Estimates, from a fitted model

For each compound: ML-estimated volume per atom [Å³/atom]; ML-estimated enthalpy of formation from the elements [eV atom⁻¹]; ML-estimated coefficient of thermal conductivity [W/(m K)]; ML-estimated polycrystalline bulk modulus [gigapascals]
Ca4B4Ir4Pd3Pb3: 17.32, -0.53, 7.4, 120
CaNiF4: 12.37, -3.20, 3.49, 90
Pd2O: 12.75, -0.33, 11.9, 170
CsSe8: 30.6, -0.28, 0.61, 12
Cs2H16Pb3S4I8N4: 22.1, -0.51, 0.62, 12
InKRu4O12 (#14): 12.11, -1.24, 5.1, 130
Na2SnGa4O8: 13.91, -2.08, 2.87, 64
Na8H7RuS2Br: 16.26, -0.72, 1.42, 24